SnWTi (space group Cmcm)
functional: ML-r2SCAN meta-GGA
T_lum (film thickness 10 nm): 17 %